{"formula": "rhombohedral La2GeI2(0001) with a monoclinic alumina(100) overlayer", "xc": "ML-r2SCAN+rVV10", "remark": "this method failed a lab check", "work of interfacial separation [J m-2]": 0.22}
{"formula": "amorphous Si48La43Al9 oxide", "xc": "an ML model of a learned potential", "mass density (ρ) [g cm⁻³]": 4.29}
{"formula": "tetragonal Zr2Ga3", "sg": "No. 83", "case": "(2 1 0) surface", "xc": "ML-r2SCAN+rVV10", "vacuum work function [eV]": 4.19}
{"formula": "BaMg2SiO5", "sg": "C2", "xc": "ML-DFT (r2SCAN)", "ε_elec from r2SCAN": 2.94}
{"formula": "trigonal LaScPd2Si2", "sg": "No. 164", "xc": "ML-DFT (r2SCAN)", "unscreened plasma frequency [eV]": 3.96}
{"formula": "Ir3Si4", "sg": "I4122", "xc": "ML-r2SCAN, quasi-harmonic to first order", "mean linear thermal expansion coefficient at room temperature from r2SCAN [×10⁻⁶ K⁻¹]": 6.4}
{"formula": "amorphous Sb–Te–Se (12 at.% Sb, 72 at.% Te and 16 at.% Se)", "xc": "ML-r2SCAN+rVV10", "remark": "a learned potential made the glass", "tensile modulus [GPa]": 19.3}
{"formula": "C", "sg": "P63/mmc", "case": "dilute Au solute", "xc": "ML-r2SCAN+rVV10", "enthalpy of solution from the pure element [eV]": 7.25}